# Approximate values from a learned model for materials that may not exist (not calculations)

compound	functional	dipole potential step across the interface [eV]
BiVO4 (010) [C2/c]/KTbS2 (10-14) [R-3m] stack	ML-r²SCAN+rVV10	0.94
F-43m GaSb(110) on Fm-3m CaS(100)	ML-r²SCAN+rVV10	0.92
Cr (100) [Im-3m]/CuGaSe2 (110) [I-42d] stack	ML-r²SCAN+rVV10	-0.92
Fm-3m RbCl(100) on Fd-3m C(111)	ML-r²SCAN+rVV10	-1.17
InGaO3 (0001) [P6_3/mmc]/GaSe (0001) [P6_3/mmc] stack	ML-r²SCAN+rVV10	0.10
MgB4 (001) [Pnma]/GaPO4 (0001) [P3_121] stack	ML-r²SCAN+rVV10	-1.13
Bi4Se3 (0001) [R-3m]/Cu3NbS4 (110) [P-43m] stack	ML-r²SCAN+rVV10	-0.21
PtSi (100) [Pnma]/SrGd2O4 (100) [Pnma] stack	ML-r²SCAN+rVV10	3.10
Si3N4 (10-10) [P31c]/HfZrO4 (001) [P2_1] [ferroelectric hafnia (100)] stack	ML-r²SCAN+rVV10	0.84
ZrSiO4 (100) [I4_1/amd]/MoO3 (100) [Pnma] stack	ML-r²SCAN+rVV10	0.57
Nd2O2S (0001) [P-3m1]/CdF2 (110) [Fm-3m] stack, lattice match 2	ML-r²SCAN+rVV10	0.38
Ru (0001) [P6_3/mmc]/TiO2 (110) [P4_2/mnm] stack	ML-r²SCAN+rVV10	-0.09
Fm-3m RbF(100) on I-42d AgGaS2(101)	ML-r²SCAN+rVV10	-1.71
CaSc2O4 (001) [Pnma]/LiRhO2 (0001) [R-3m] stack	ML-r²SCAN+rVV10	1.43
Ti5Si4 (001) [P4_12_12]/BaNiO3 (11-20) [P6_3/mmc] stack	ML-r²SCAN+rVV10	-0.68
Pd (100) [Fm-3m]/CuRhO2 (01-12) [R-3m] stack	ML-r²SCAN+rVV10	0.13